formula; symmetry; functional; hole effective mass mp* [m_0]
CaHf2MnSe6; P312, no. 149; ML-r2SCAN meta-GGA; 1.4